Properties predicted by machine learning for possibly hypothetical materials:

## Sr2Ni5B4 [No. 12]
ML-r2SCAN results
enthalpy of formation: -0.30 eV/atom

## Li28MgCu14Te21Se [P-3m1]
ML-r2SCAN results
enthalpy of formation: -0.80 eV/atom

## Cu3Ga5 [No. 123]
ML-r2SCAN results
enthalpy of formation: 0.00 eV/atom

## Li2Ce2US6 [No. 12]
ML-r2SCAN+rVV10 results
enthalpy of formation: -1.98 eV/atom

## Y3Ni2Al7 [R-3m]
ML-r2SCAN results
enthalpy of formation: -0.61 eV/atom

## Li4CaY [P21/m]
ML-vdW-DF-cx results
enthalpy of formation: 0.03 eV/atom

## CaMg8Au6 [R-3]
ML-r2SCAN results
enthalpy of formation: -0.58 eV/atom

## Fr4MnBr6 [R-3c]
ML-r2SCAN results
enthalpy of formation: -1.79 eV/atom

## SrBaBSe3 [P21]
ML-HSE06 results
enthalpy of formation: -1.56 eV/atom

## Li2HgSnTe2Se2 [No. 1]
ML-HSE06+D3 results
enthalpy of formation: -0.65 eV/atom

## BaTh2Fe2Si3 [I4/mmm]
ML-PBEsol results
enthalpy of formation: -0.53 eV/atom

## K4O(NO2)2 [Ccce]
ML-r2SCAN results
enthalpy of formation: -1.07 eV/atom

## Ac8MnIr5Pt2 [No. 111]
ML-r2SCAN results
enthalpy of formation: -0.74 eV/atom

## La6RuMn2Pt [No. 146]
ML-r2SCAN results
enthalpy of formation: -0.27 eV/atom

## Ag5BiPdAu [No. 71]
ML-r2SCAN results
enthalpy of formation: 0.00 eV/atom

## BaCu2SnS4 (barium copper tin sulfide) [No. 23]
ML-r2SCAN+rVV10 results
enthalpy of formation: -0.91 eV/atom